# A fitted model's guesses for possibly hypothetical materials (not first-principles results)

ML-r2SCAN, quasi-harmonic to first order run on monoclinic AgBaCTi in P2, No. 3 finished: mean linear thermal expansion at 300 K by r2SCAN = 11.9 10⁻⁶/K
ML-r2SCAN run on Ra6CaY6V3O21 in Cmcm finished: mean linear thermal expansion at 300 K = 10.0 ppm/K
ML-r2SCAN run on cubic trihafnium tetranitride in I-43d, No. 220 finished: mean linear thermal expansion at 300 K = 9.4 ppm/K
ML-r2SCAN run on RhAlO2 in P63/mmc finished: mean linear thermal expansion at 300 K = 6.1 ppm/K
ML-r2SCAN, quasi-harmonic to first order run on rhombohedral Sc5Si3 in R-3m, No. 166 finished: mean linear thermal expansion at 300 K by r2SCAN = 9.7 10⁻⁶/K
ML-r2SCAN, quasi-harmonic to first order run on orthorhombic BeCo2O16Te4Zn16 in Cmc21, No. 36 finished: mean linear thermal expansion at 300 K by r2SCAN = 5.3 10⁻⁶/K
ML-r2SCAN, quasi-harmonic to first order run on tetragonal FrK2O4V in I-42m, No. 121 finished: mean linear thermal expansion at 300 K by r2SCAN = 20.7 10⁻⁶/K
ML-r2SCAN run on CrB4 in Pnnm finished: mean linear thermal expansion at 300 K = 5.0 ppm/K
ML-r2SCAN, quasi-harmonic to first order run on AlCu8 in I4/mmm finished: mean linear thermal expansion at 300 K by r2SCAN = 14.9 10⁻⁶/K
ML-r2SCAN, quasi-harmonic to first order run on orthorhombic In2Mg in Cmmm, No. 65 finished: mean linear thermal expansion at 300 K by r2SCAN = 23.2 10⁻⁶/K
ML-r2SCAN run on hexagonal ordered Hf0.5Ti0.5Fe2 in P63/mmc, No. 194 finished: mean linear thermal expansion at 300 K = 8.2 ppm/K
ML-r2SCAN run on monoclinic GaSc in C2/m, No. 12 finished: mean linear thermal expansion at 300 K = 12.7 ppm/K
ML-r2SCAN, quasi-harmonic to first order run on Mg2Al3Cu2Mo4N3 in C2 finished: mean linear thermal expansion at 300 K by r2SCAN = 8.3 10⁻⁶/K
ML-r2SCAN, quasi-harmonic to first order run on Mn3Fe in R-3m finished: mean linear thermal expansion at 300 K by r2SCAN = 14.5 10⁻⁶/K
ML-r2SCAN+rVV10 run on tetragonal CoRh6Te6 in I4/mmm, No. 139 finished: mean linear thermal expansion at 300 K = 11.1 ppm/K
ML-r2SCAN+U run on monoclinic HfLuO4 in P2/c, No. 13 finished: mean linear thermal expansion at 300 K = 6.6 ppm/K
ML-r2SCAN run on orthorhombic Ba2NpO5Rb in Immm, No. 71 finished: mean linear thermal expansion at 300 K = 13.5 ppm/K
ML-r2SCAN, quasi-harmonic to first order run on monoclinic BaO8Te3 in C2/c, No. 15 finished: mean linear thermal expansion at 300 K by r2SCAN = 10.9 10⁻⁶/K
ML-r2SCAN, quasi-harmonic to first order run on cubic BiCo6Y12 in Im-3, No. 204 finished: mean linear thermal expansion at 300 K by r2SCAN = 11.7 10⁻⁶/K
ML-r2SCAN, quasi-harmonic to first order run on triclinic O33Pd2Ti6W6 in P-1, No. 2 finished: mean linear thermal expansion at 300 K by r2SCAN = 4.6 10⁻⁶/K
ML-r2SCAN, quasi-harmonic to first order run on cubic Al3GePd4 in Im-3m, No. 229 finished: mean linear thermal expansion at 300 K by r2SCAN = 15.9 10⁻⁶/K
ML-r2SCAN, quasi-harmonic to first order run on orthorhombic IrSn2Y in Cmcm, No. 63 finished: mean linear thermal expansion at 300 K by r2SCAN = 10.8 10⁻⁶/K
ML-r2SCAN+rVV10, quasi-harmonic to first order run on Sr2Bi2O2Se3 in C2/m finished: mean linear thermal expansion at 300 K by r2SCAN = 14.7 10⁻⁶/K
ML-r2SCAN run on triclinic Ni13Rh2 in P-1, No. 2 finished: mean linear thermal expansion at 300 K = 11.3 ppm/K